| Crystal | Symmetry | System | Theory | Remark | Result |
|---|---|---|---|---|---|
| Na8Ti8P8Se5O35 | P21/m | - | ML-HSE06 | - | predicted bandgap energy 2.2 eV |
| CaCs2Se4Si | I-42m | neutral Se vacancy, in the selenium-rich limit | ML-r2SCAN | - | E_form 3.0 eV |
| C15H14BrN3O4 | P21 | - | ML-HSE06 | - | ε(0) 4.0 |
| film of a-Y0.7Tb0.3O1.5 on 4H-SiC | - | - | ML-r2SCAN with hybrid band edges | a learned potential made the glass; this method failed a lab check; 4f levels left out | band offset CBM(Y0.7Tb0.3O1.5) − CBM(4H-SiC) -0.2 eV |